Q: What does ML-r2SCAN+rVV10 give for Ta2Au3Se5 (2L) (remark: this method failed a lab check)?
A: The interlayer separation energy is 0.379 J/m^2.